Estimates for ideal, clean interfaces

estimated r²SCAN+rVV10 run on YSi2 (10-10) (P6/mmm)/AlAs (100) (F-43m) stack (remark: this method failed a lab check: work of separation) finished: work of separation = 2.15 J/m²
estimated r²SCAN+rVV10 run on Bi2Al4O9 (100) (Pbam)/GdScO3 (001) (Pnma) stack finished: work of separation = 0.84 J/m²
estimated r²SCAN+rVV10 run on P63/mmc Ti2AlC(0001) on Fm-3m PbSe(100) (remark: this method failed a lab check: work of separation) finished: work of separation = 3.13 J/m²
estimated r²SCAN+rVV10 run on Al (111) (Fm-3m)/ZrPtGe (100) (Pnma) stack finished: work of separation = 3.16 J/m²
estimated r²SCAN+rVV10 run on I4/mmm In(110) on P63/mmc Hf(10-10) finished: work of separation = 2.55 J/m²
estimated r²SCAN+rVV10 run on P-3m1 SrMg2As2(0001) on R-3 NiTiO3(0001) finished: work of separation = 1.67 J/m²
estimated r²SCAN+rVV10 run on R-3m Bi3Se4(0001) on R-3m RbDyS2(11-20) (remark: this method failed a lab check: work of separation) finished: work of separation = 0.41 J/m²
estimated r²SCAN+rVV10 run on P63/mmc Ti(10-10) on P21212 As2SO6(001) (remark: this method failed a lab check: work of separation) finished: work of separation = 4.57 J/m²
estimated r²SCAN+rVV10 run on Ta5N6 (10-10) (P6_3/mcm)/HfRu (100) (Pm-3m) stack finished: work of separation = 4.35 J/m²
estimated r²SCAN+rVV10 run on SmRh (100) (Pm-3m)/TlCl (100) (Pm-3m) stack (remark: this method failed a lab check: work of separation) finished: work of separation = 1.33 J/m²
estimated r²SCAN+rVV10 run on Pd (110) (Fm-3m)/Co2MnSi (211) (Fm-3m) stack finished: work of separation = 4.65 J/m²
estimated r²SCAN+rVV10 run on LaZn (110) (Pm-3m)/Cs2GeF6 (110) (Fm-3m) stack (remark: this method failed a lab check: work of separation) finished: work of separation = 0.52 J/m²
estimated r²SCAN+rVV10 run on C (111) (Fd-3m)/PbSe (110) (Fm-3m) stack finished: work of separation = 1.57 J/m²
estimated r²SCAN+rVV10 run on interface between Au (001) and MoO2 (−101) (tugarinovite type) (remark: this method has passed no lab check, and failed one on pairs that react) finished: work of separation = 0.63 J/m²
estimated r²SCAN+rVV10 run on I41md NbAs(001) on Pmmn TaNi3(010) finished: work of separation = 4.78 J/m²
estimated r²SCAN+rVV10 run on CaCd2Sb2 (0001) (P-3m1)/Si (100) (Fd-3m) stack finished: work of separation = 1.28 J/m²